Learned estimates of DFT results:

Formula, Space group, Method, Drude plasma energy ħΩ_p [eV]
Y6GaAgSb5TeSe5, C2/m, ML-r2SCAN+rVV10, 3.21